# Estimates from a network trained on simulations for known or invented materials (not simulated directly)

## triclinic Li4MoO2N2 [P-1]
ML-HSE06 results
predicted lowest direct bandgap: 4.2 eV

## monoclinic PuScH4Br2 [Pm]
ML-r2SCAN+rVV10 results
predicted lowest direct bandgap: 0.5 eV

## LuTi2Cu3Bi8S23 [P21/c]
ML-r²SCAN results
predicted lowest direct bandgap: 0.5 eV

## triclinic Na2CsAlP2 [P1]
ML-r2SCAN+rVV10 results
predicted lowest direct bandgap: 1.8 eV

## triclinic Ag2HfTiO5 [P-1]
ML-r²SCAN results
predicted lowest direct bandgap: 2.0 eV

## Sr2Zn(BO3)2 [C2/m]
ML-r²SCAN results
predicted lowest direct bandgap: 4.8 eV

## cubic Mg8Cd12Se5S9O6 [P-43m]
ML-HSE06 results
predicted lowest direct bandgap: 2.0 eV

## orthorhombic Cs2MgCu4AuSe4 [P212121]
ML-r2SCAN+rVV10 results
predicted lowest direct bandgap: 0.9 eV

## monoclinic Au2H2F5 [C2/m]
ML-HSE06 results
predicted lowest direct bandgap: 1.3 eV

## rhombohedral CsGaI2Cl8 [R-3]
ML-HSE06 results
predicted lowest direct bandgap: 3.0 eV

## MgAlBO4 [Pnma]
ML-HSE06 results
predicted lowest direct bandgap: 8.1 eV

## tetragonal Fe6Ta4O19 [P4122]
ML-HSE06 results
predicted lowest direct bandgap: 3.2 eV

## monoclinic Li3Bi2CeO6 [C2/m]
ML-r²SCAN results
predicted lowest direct bandgap: 0.4 eV

## monoclinic K2PdI4Cl2 [C2/m]
ML-HSE06 results
predicted lowest direct bandgap: 1.0 eV

## monoclinic MnAl3CuBiS8 [C2]
ML-r²SCAN results
predicted lowest direct bandgap: 0.6 eV

## LiMgAl3N4 [P-1]
ML-HSE06 results
predicted lowest direct bandgap: 4.7 eV

## monoclinic C8F20N2O2W [C2/c]
ML-HSE06 results
predicted lowest direct bandgap: 4.5 eV

## monoclinic Mg8Mn3Bi3Au3O20 [C2/m]
ML-r2SCAN+U results
predicted lowest direct bandgap: 0.7 eV

## triclinic LaSi3As5 [P1]
ML-HSE06 results
predicted lowest direct bandgap: 1.0 eV

## orthorhombic Dy(CN2)F [Cmcm]
ML-HSE06 results
remark: 4f levels left out
predicted lowest direct bandgap: 4.2 eV

## rhombohedral K4MgBr6 [R-3c]
ML-HSE06 results
predicted lowest direct bandgap: 5.4 eV

## triclinic BaTa2AlGa2O8 [P-1]
ML-r²SCAN results
predicted lowest direct bandgap: 0.7 eV

## tetragonal Ba2YCu2InO7 [P4/mmm]
ML-HSE06 results
predicted lowest direct bandgap: 2.8 eV

## Tl3Ac2ScTe6 [C2/m]
ML-HSE06 results
predicted lowest direct bandgap: 1.7 eV